Estimates, from a fitted model

# ML-estimated volume resistivity [μΩ cm]
Ti2SiGe 55
Lu₆Bi₂Mo 130
Sr₃Si₁₃Rh₄ 110
DyCd₂ 32
Cu₀.₀₄₇₅Zn₀.₀₀₂₅PdTe₂ 49
NbGeAs 310
Mo₀.₃Cr₁.₇SiO 190
LiNiP 54
TbSi2Ag 39
TbAl2Ni2Te 60
Cr2RuC 60
Pr₃Ga₄Pd₄ 90
Mn2AlCu2 39
YbHf₄P₂ 80
ZrNi₄Bi 130
Nd₂Si₃Rh₀.₇Ir₀.₃ 110
Fe₀.₅₂₀₈Co₀.₃₄₇₂Si₂ 64
Ce₃PbN 110
TaSnAs 140
Ti₃SiGe₂ 66
Lu₂Au 58
MnP₃ 160
Rb₅Cd₄ 90
InTaTiC 33